Predictions of a model fitted to DFT for real and hypothetical materials (not first-principles results).

With ML-r2SCAN, we obtain for Sc6P2TeSe3 (C2/m, no. 12) a stiffness coefficient c12 of 36 GPa. Calculations on Pm9Dy3Hf3Mo (Pmmn, no. 59) with ML-r2SCAN yield a stiffness coefficient c12 of 32 GPa. With ML-r2SCAN+rVV10, we obtain for BaLa2S4 (Cmcm, no. 63) a stiffness coefficient c12 of 42 GPa. With ML-r2SCAN+U, we obtain for Pb2InMoS6 (P2_1/c, no. 14) a stiffness coefficient c12 of 36 GPa. With ML-r2SCAN+rVV10, we obtain for C7H14O6 (C2) a stiffness coefficient c12 of 13 GPa. With ML-r2SCAN, we obtain for C22H14 (Cm, no. 8) a stiffness coefficient c12 of 10 GPa. With ML-r2SCAN, we obtain for Sr3Zn2Si4 (C2/m, no. 12) a stiffness coefficient c12 of 30 GPa. Calculations on Rb6MnFeBr5Cl5 (Immm, no. 71) with ML-r2SCAN+U+rVV10 yield a stiffness coefficient c12 of 13 GPa. With ML-r2SCAN, we obtain for AuTaNbRh (F-43m, no. 216) a stiffness coefficient c12 of 205 GPa. With ML-r2SCAN, we obtain for Cu2TiSn (Fm-3m) a stiffness coefficient c12 of 126 GPa. Calculations on Rb3Y2ScTe6 (C2/m, no. 12) with ML-r2SCAN+rVV10 and r2SCAN yield a stiffness coefficient c12 of 16 GPa. With ML-r2SCAN, we obtain for V6TiPd (Pm-3) a stiffness coefficient c12 of 106 GPa. Calculations on Ca3ScAl8 (R3m) with ML-r2SCAN yield a stiffness coefficient c12 of 31 GPa. With ML-r2SCAN+rVV10, we obtain for Rb2Co3Ni6In6Sn5 (R3m, no. 160) a stiffness coefficient c12 of 43 GPa. With ML-r2SCAN, we obtain for Hf3Mg3ZrGaCo4Ni4 (P-3m1) a stiffness coefficient c12 of 81 GPa. Calculations on SrPd3Ga (I4mm, no. 107) with ML-r2SCAN yield a stiffness coefficient c12 of 68 GPa.